Note: every value here is a machine-learned estimate of the named method's result; none was calculated or measured. Some random noise has been added.

For the Ru-Au pair (Ru_{Zn}–Au_{i}) in wurtzite OZn, the binding energy (positive if they attract) (between neutral defects) at the ML-predicted hybrid DFT (HSE06) level of theory is 1.21 eV.
Within ML-predicted hybrid DFT (HSE06), the binding energy of the complex (neutral pair from neutral constituents, energy cost of separating the pair) for Se on O's site next to interstitial B in wurtzite BeO (P63mc) comes to 0.03 eV.
The value we adopt for the ML-predicted hybrid DFT (HSE06) association energy (positive means attraction) for neutral defects of the Se_O–Ta_Hf pair in m-hafnia is about -0.1 eV.
For the complex formed by a gold-on-gallium substitution and a vanadium interstitial in beta-Ga2O3, ML-predicted hybrid DFT (HSE06) gives the association energy for neutral pair from neutral constituents (positive if bound) as 5.9 eV.
The binding energy (positive if they attract) (between neutral defects) obtained with ML-predicted hybrid DFT (HSE06) for F on O's site next to Si on Y's site in cubic Y2O3 (Ia-3) is 0.72 eV.
The binding energy (positive if they attract) (between neutral defects) for Hf on Ga's site next to interstitial W in zinc-blende GaSb (F-43m), according to ML-predicted hybrid DFT (HSE06), is 1.4 eV.
The ML-predicted hybrid DFT (HSE06) binding energy (positive if they attract) (between neutral defects) for interstitial Al next to interstitial W in β-Ga2O3 (C2/m) is -0.9 eV.
In the ML-predicted hybrid DFT (HSE06) description of the scandium-vacancy pair (Sc_Sn–V_O) in α-tin monoxide (P4/nmm), the binding energy of the complex (energy released on pairing) for neutral pair from neutral constituents is 0.4 eV.
In the ML-predicted hybrid DFT (HSE06) description of a single chlorine adatom next to substitutional nitrogen on the Se site in monolayer MoSe2 (remark: all defects neutral), the defect-defect binding energy is 1.36 eV.
If ML-predicted hybrid DFT (HSE06) is used for As on C's site next to interstitial Mo in 3C-SiC (F-43m), the resulting binding energy E_b for neutral defects (energy released on pairing) is 0.6 eV.
The value we adopt for the ML-predicted hybrid DFT (HSE06) binding energy (positive if they attract) (between neutral defects) of a complex of a vacancy on the In sublattice and the N interstitial in InP is about 2.1 eV.
In this work, the binding energy (positive if they attract) (between neutral defects) for the (Bi(S) + Cd(Zn)) complex in zinc-blende ZnS at the ML-predicted hybrid DFT (HSE06) level is 0.08 eV.
Next is the complex formed by rhenium substituting for nitrogen and selenium substituting for oxygen in sinoite (disilicon dinitride oxide), where ML-predicted hybrid DFT (HSE06) puts the binding energy E_b (neutral defects, energy cost of separating the pair) at about 0.98 eV.
The ML-predicted hybrid DFT (HSE06) data give the binding energy (positive if they attract) (between neutral defects) for a pair made of a beryllium substitutional on gallium and interstitial palladium (Be_Ga–Pd_i) in zinc-blende gallium(III) phosphide as about 1.8 eV.
